Estimated by a model fitted to DFT

{"compound": "baddeleyite-type HfO2", "system": "Ca-on-Hf substitution paired with a P-on-O substitution (Ca_Hf–P_O)", "method": "surrogate DFT-HSE06", "complex binding energy (Ca_Hf[−2] + P_O[+1] -> (Ca_Hf–P_O)[−1], energy released on pairing) [eV]": 1.03}
{"compound": "beta-Ga2O3", "space_group": "C2/m", "system": "La on Ga's site next to interstitial Cu", "method": "ML-estimated DFT-HSE06", "complex binding energy (neutral defects, energy released on pairing) [eV]": 0.2}
{"compound": "4H-SiC", "space_group": "P63mc", "system": "Mg on Si's site next to interstitial N", "method": "estimated DFT-HSE06", "remark": "shallow levels aren't counted", "(−1/−2) defect level above the top of the valence band [eV]": 2.43}